Machine-learning estimates, not calculations

R-3m Th3N4(0001) on R-3m LaCuO2(11-20) / ML-predicted r²SCAN+rVV10 / work of separation: 1.05 J/m2